formula & space group & system & functional & remark & result \\
\hline
orthorhombic TiNbCo & Cmcm & - & ML-DFT (r2SCAN) & - & resistivity at 300 K 28.2 μΩ cm \\
orthorhombic Ta4PtC2 & Cmcm & (021) surface plane & ML-DFT (LDA) & - & work function 4.22 eV \\
largely disordered MgSr on amorphous HfSiO4 & - & - & ML-DFT (r2SCAN) & a learned potential made the glass & unrelaxed work of separation 2.56 J/m² \\
monoclinic Rb2Gd(SiO3)(PO4) & P21/m & - & ML-HSE06 with spin-orbit coupling & - & estimated band gap 6.16 eV \\
orthorhombic K3PO4 & Pnma & (100) surface plane & ML-r2SCAN+U & - & ionization potential 4.36 eV \\
tetragonal HgMg3Se4 & P-4m2 & Tm at the Hg position (Tm_Hg) & ML-hybrid DFT (HSE06) & further charges may be stable; 4f levels left out & transition level above valence band (+1/0) 2.20 eV \\
orthorhombic Co3SnSi & Pnma & (101) surface plane & ML-DFT (r2SCAN) & - & surface energy 1.51 J/m² \\
cubic Ta & Im-3m & Sn as a dilute alloying solute & ML-DFT (r2SCAN) & - & heat of solution from its element -0.36 eV \\
monoclinic Y7Bi3O10Br10 & Pm & - & ML-DFT (r2SCAN) & - & bulk modulus 32.3 GPa \\
orthorhombic Rb2Se & Pnma & at a temperature of 300 K & ML-r2SCAN+rVV10 & - & isotopically pure lattice thermal conductivity 0.54 W/(m K) \\
trigonal Mn4AlGa4Fe3O20 & P3m1 & - & ML-r2SCAN+U & - & hole mass 4.8 m_e \\
monoclinic SrLa2MnO6 & P21/c & (11-3) surface plane & ML-DFT (r2SCAN) & - & ionization potential 4.98 eV \\